According to ML-r2SCAN+rVV10, the Ti3C2Cl2–ML phosphorene interface has an unrelaxed W_sep of 0.26 J/m^2. According to ML-r2SCAN+rVV10, BiInO3 (bismuth indate) (R3m) (for T = 300 K) has a κ_lat without phonon-isotope scattering of 5.6 W m⁻¹ K⁻¹.